Properties predicted by machine learning for materials that may not exist (not calculations)

[ML-r2SCANh] Na3VS4 (sodium tetrathiovanadate) (P-42_1c): predicted band gap = 2.31 eV